These calculated values have been blurred a little, so none is exact.

For reference, the approximate r2SCAN+rVV10 with HSE06 band edges ΔEv (Gd2Sn2O7 relative to LiB3O5) for Fd-3m Gd2Sn2O7(110) on Pna21 LiB3O5(100) (remark: 4f levels left out) is 0.19 eV.
The entry for Mg_Al or Mg_Ga at the AlAs/GaAs(001) interface (impurity sheet density 1.56×10¹⁴ cm⁻²) records the approximate r²SCAN interface segregation energy with respect to a bulk-like site in GaAs as 0.09 eV.
Approximate HSE06 | N on O's site next to Ta on Hf's site in HfZrO4 (Pc, an ordered alloy) | metastable (+5/+4) level's depth below the conduction band minimum | about 4.64 eV
With exchange and correlation described by approximate HSE06, the energy barrier for migration within the (0 0 1) plane for N migration by the interstitial mechanism in WSe2 (P63/mmc, bulk 2H, charge 0, unpaired electrons: 1) is 2.4 eV.
Here the interface segregation energy with respect to a bulk-like site in In0.5Ga0.5As for Si_Ga or Si_In at the In0.5Ga0.5As/InP(001) interface (impurity sheet density 1.43×10¹⁴ cm⁻²) (remark: another sort of site lies lower) is given by approximate r²SCAN as -0.01 eV.
What does approximate r²SCAN give for the Eb(sol–vac) (attraction positive) of diffusion of Nb-site Ga via Nb vacancies in bcc niobium? 0.3 eV.
The value we adopt for the approximate HSE06 metastable (+2/+1) level's depth below the conduction band minimum of C on O's site next to Ge on Zr's site in monoclinic ZrO2 (P21/c) is about 1.7 eV.
The approximate r2SCAN+rVV10 with HSE06 band edges ΔEc (PtTeS relative to MoS2) for PtTeS on MoS2 is -1.0 eV.
